Machine-learning estimates, not calculations

| crystal | functional | remark | result |
|---|---|---|---|
| ScNiBi(110) on BaMg2P2(0001) | ML-estimated r2SCAN+rVV10 | - | interface separation energy 1.11 J/m^2 |
| P63/mmc Re(10-10) on Pmn21 Cu2CdSiSe4(010) | ML-estimated r2SCAN+rVV10 | this method failed a lab check: work of separation | interface separation energy 1.71 J/m^2 |
| TiN(100) on hexagonal NbN(10-12) | ML-estimated r2SCAN+rVV10 | - | interface separation energy 3.3 J/m^2 |
| ScPd3(110) on Mo3Al2C(110) | ML-estimated r2SCAN+rVV10 | - | interface separation energy 4.22 J/m^2 |
| Ti3AlC(100) on TaO2(100) | ML-estimated r2SCAN+rVV10 | - | interface separation energy 2.46 J/m^2 |
| AcH2(110) on Al(110) | ML-estimated r2SCAN+rVV10 | - | interface separation energy 1.06 J/m^2 |
| TiN(100) on MgWO4(010) | ML-estimated r2SCAN+rVV10 | this method failed a lab check: work of separation | interface separation energy 0.82 J/m^2 |
| K(110)/GeO2(110) (rutile structure) interface | ML-estimated r2SCAN+rVV10 | this method failed a lab check: a work of adhesion's change between two substrates | work of interfacial separation per unit area 1.15 J/m^2 |